{"formula": "amorphous 28Y2O3·24Ta2O5·40GeO2·8Al2O3", "xc": "ML-DFT-HSE06", "remark": "a learned potential made the glass", "predicted band gap including tail states [eV]": 5.01}
{"formula": "amorphous Al0.64Si0.36O1.328N0.234", "xc": "ML-DFT-r2SCAN", "remark": "a learned potential made the glass", "predicted band gap including tail states [eV]": 3.63}
{"formula": "amorphous Ga13Si3Te4Se80", "xc": "ML-r2SCAN+D3", "remark": "a learned potential made the glass", "predicted band gap (tail states excluded) [eV]": 1.31}
{"formula": "amorphous 71.8SiO2·21.8Y2O3·6.4Al2O3", "xc": "ML-DFT-r2SCAN", "remark": "a learned potential made the glass", "predicted band gap including tail states [eV]": 4.68}
{"formula": "amorphous Si0.58Sr0.37Ti0.05O1.353N0.185", "xc": "ML-DFT-HSE06", "remark": "a learned potential made the glass", "predicted band gap including tail states [eV]": 4.08}
{"formula": "amorphous As36Sb8Se56", "xc": "ML-r2SCAN+D3", "remark": "a learned potential made the glass", "predicted band gap (tail states excluded) [eV]": 1.63}
{"formula": "amorphous Si50La39Ta11 oxynitride with 28% N", "xc": "ML-DFT-HSE06", "remark": "a learned potential made the glass", "predicted band gap including tail states [eV]": 4.12}
{"formula": "amorphous 52.2Al2O3·24.8Ta2O5·23SiO2", "xc": "ML-DFT-r2SCAN", "remark": "a learned potential made the glass", "predicted band gap including tail states [eV]": 3.87}
{"formula": "amorphous Ga14Ge11As34S41", "xc": "ML-DFT-HSE06", "remark": "a learned potential made the glass", "predicted band gap (tail states excluded) [eV]": 2.12}
{"formula": "amorphous (SiO2)0.882(La2O3)0.043(Al2O3)0.032(TiO2)0.043", "xc": "ML-DFT-r2SCAN", "remark": "a learned potential made the glass", "predicted band gap including tail states [eV]": 3.80}
{"formula": "amorphous Ga20As17Se63", "xc": "ML-r2SCAN+D3", "remark": "a learned potential made the glass", "predicted band gap (tail states excluded) [eV]": 1.60}
{"formula": "amorphous Sc74Si22Ti4 oxide", "xc": "ML-DFT-HSE06", "remark": "a learned potential made the glass", "predicted band gap including tail states [eV]": 4.98}
{"formula": "amorphous Si0.74W0.26O1.25N0.673", "xc": "ML-DFT-r2SCAN", "remark": "a learned potential made the glass", "predicted band gap including tail states [eV]": 2.24}
{"formula": "amorphous Si66Y34 oxynitride with 23% N", "xc": "ML-DFT-HSE06", "remark": "a learned potential made the glass", "predicted band gap including tail states [eV]": 4.69}
{"formula": "amorphous Ga43Ge33Se12S12", "xc": "ML-DFT-HSE06", "remark": "a learned potential made the glass", "predicted band gap (tail states excluded) [eV]": 1.89}
{"formula": "amorphous Si40Ta37Sc18Y5 oxynitride with 13% N", "xc": "ML-DFT-HSE06", "remark": "a learned potential made the glass", "predicted band gap including tail states [eV]": 4.22}
{"formula": "amorphous Si0.72Mg0.28O1.086N0.422", "xc": "ML-DFT-HSE06", "remark": "a learned potential made the glass", "predicted band gap including tail states [eV]": 4.45}
{"formula": "amorphous Si0.53Al0.32La0.15O1.284N0.321", "xc": "ML-DFT-HSE06", "remark": "a learned potential made the glass", "predicted band gap including tail states [eV]": 4.55}
{"formula": "amorphous 72.5SiO2·17Al2O3·10.5SrO", "xc": "ML-DFT-HSE06", "remark": "a learned potential made the glass", "predicted band gap including tail states [eV]": 5.68}
{"formula": "amorphous Si0.79Ti0.14Ta0.07O1.17N0.576", "xc": "ML-DFT-HSE06", "remark": "a learned potential made the glass", "predicted band gap including tail states [eV]": 3.10}
{"formula": "amorphous Ge26Si23Se31S20", "xc": "ML-DFT-HSE06", "remark": "a learned potential made the glass", "predicted band gap (tail states excluded) [eV]": 2.18}
{"formula": "amorphous Si0.7Ta0.17Sc0.13O1.23N0.527", "xc": "ML-DFT-r2SCAN", "remark": "a learned potential made the glass", "predicted band gap including tail states [eV]": 2.75}
{"formula": "glassy 98SiO2-2TiO2 (mol%)", "xc": "ML-DFT-r2SCAN", "remark": "a learned potential made the glass", "predicted band gap including tail states [eV]": 4.62}
{"formula": "amorphous Ga23Se77", "xc": "ML-r2SCAN+D3", "remark": "a learned potential made the glass", "predicted band gap (tail states excluded) [eV]": 1.31}